Machine-learning estimates, not calculations

[ML-HSE06] 3C-SiC [F-43m], Ga on C's site next to Te on Si's site: binding energy (positive if they attract) (Fermi level at mid-gap) = 1.47 eV
[ML-estimated HSE06] theta-Al2O3, F_i interstitial beside Zn on the Al site: equilibrium binding energy at the valence band's top = -0.02 eV
[estimated HSE06] hafnon, HfSiO4, Be occupying one Hf site paired with the C interstitial at nearest-neighbour distance: pair binding energy at total charge -2 = 1.72 eV
[ML-predicted HSE06] 2H-WSe2, single Cl interstitial next to a single Cr interstitial: binding energy (positive if they attract) (Fermi level at the conduction band's bottom) = 0.82 eV
[estimated HSE06] rock-salt MgO, nearest-neighbour pair of the O vacancy and the C-on-O substitution: stabilization energy of the pair in C_O(+6) + v_O(+2) → C_O–v_O(+8) = -3.61 eV
[ML-estimated HSE06] monoclinic HfO2 [P21/c], Mo on Hf's site next to Ta on Hf's site: neutral-state association energy = 0.23 eV
[ML-estimated HSE06] Si-I, In_Si substitutional defect immediately neighbouring an extra Cl atom between lattice sites: neutral complex dissociation energy = 1.66 eV
[ML-predicted HSE06] diamond, Fe atom at an interstitial site beside Ge substituting for C: binding energy (positive if they attract) (Fermi level at the conduction band's bottom) = 0.84 eV
[estimated HSE06] bixbyite In2O3, substitutional Ga on the In sublattice beside substitutional Ba on the In sublattice: neutral binding energy = 0.63 eV
[estimated HSE06] HfZrO4 [Pc], first-neighbour pair formed by Ti substituting for Hf and C substituting for Hf, an ordered alloy: reaction energy gain for C_Hf(-4) + Ti_Hf(-1) → C_Hf–Ti_Hf(-5) = -0.01 eV
[ML-predicted HSE06] rhombohedral LaAlO3, first-neighbour pair formed by B at a site normally held by Al and the Cu interstitial: binding energy when E_F lies at the conduction band's bottom = 1.09 eV
[ML-predicted HSE06] zinc-blende InP [F-43m], C_P-Hf_In pair: binding energy of the 0 complex = 0.42 eV
[ML-estimated HSE06] SiGe, ordered as zinc blende (the real alloy is random), nearest-neighbor pair of Se on the Si site and Sc on the Si site: binding energy (positive if they attract) (Sc_Si(-1) + Se_Si(+1) → Sc_Si–Se_Si(0)) = 0.38 eV
[estimated HSE06] zinc-blende GaAs [F-43m], Be on Ga's site next to Sr on Ga's site: binding energy of the complex formed via Be_Ga(-1) + Sr_Ga(0) → Be_Ga–Sr_Ga(-1) = 0.37 eV
[ML-estimated HSE06] monoclinic ZrO2 [P21/c], Y_Zr substitutional defect immediately neighbouring Te occupying one O site: energy lowering upon pairing, Te_O(+4) + Y_Zr(-1) → Te_O–Y_Zr(+3) = 1.25 eV
[ML-HSE06] wurtzite GaN, chlorine on the nitrogen site beside arsenic replacing a nitrogen atom: binding energy (positive if they attract) (As_N(0) + Cl_N(+2) → As_N–Cl_N(+2)) = 0.03 eV